Estimated by a model fitted to DFT

Within ML-estimated HSE06, N_O–Na_Hf in monoclinic hafnium(IV) oxide (remark: shallow levels aren't counted) is found to have a (+1/0) thermodynamic transition level above the valence band edge of 1.94 eV.